Ni3Ge deposited on ZnO(10-10); ML-r²SCAN; interfacial energy: 1.5 J m-2
amorphous Ge26Ga16Sb32Se26; ML-r2SCAN+D3 (remark: a learned potential made the glass); predicted E_gap (excl. tail states): 1.2 eV
ScSe deposited on 6H-SiC(0001); ML-r2SCAN with HSE06 band edges (remark: this method failed a lab check); electron barrier height: 1.1 eV
gallium-germanium metallic glass (79 at.% Ga and 21 at.% Ge); ML-r2SCAN+D3 (remark: a learned potential made the glass); predicted E_gap (excl. tail states): 1.7 eV